Estimates, from a fitted model

ML-estimated volume per atom [Å³ per atom]:
Si₂Ni₇ | 10.77
Cs₅Mo₂₀.₉Ga₀.₁Se₂₃ | 24.9
AlInSe₃ | 26.6
monoclinic H₄C₆SBrClO₂ [P2₁/c] | 13.67
CsGaPt₂ | 26.4
CsPrSeCl₂O₃ | 23.9
Rb2Ag2SnSe4 | 29.7
LiHg2ClO2 [P6222] | 17.13
S₂H₃Br₃ | 20.7
La₂InAgSe₅ | 25.9
SbZn2I | 30.4
Ca₂Fe₂Ge₅HO₁₅ | 11.96
monoclinic K₃GdB₂O₆ [P2₁/c] | 14.80
Ba₄LiNb₃O₁₁.₈₈Se₀.₁₂ | 13.93
SnO₁₈I₁₀F₅ | 17.00
N₇H₄HgBr₂Se₃ | 16.63
Si6SO2F4 | 17.54
Gd2.99La0.01Ni2 | 23.3
Li2SrSi | 22.6
monoclinic NiB₄H₆C₇ [C2/c] | 9.52
Er5Pd10Si16 | 16.38
Cs₃Ga₂I₉ | 44.8
Ba₃GaB₃Te₉ | 31.9
lutetium sesquiselenide | 27.0
Zn₃CaGe₂O₈ | 13.56
Na₃CuCo₅O₁₀ | 9.99
AsCSe₃SNF₆ | 18.37
Ce2NiN3 | 13.25
Ca₃RuBr₂O₅ | 17.05
NdAl5CoO10 | 10.14
GdSb₂₀Mn₂ | 27.8
Ba₂H₃F | 18.73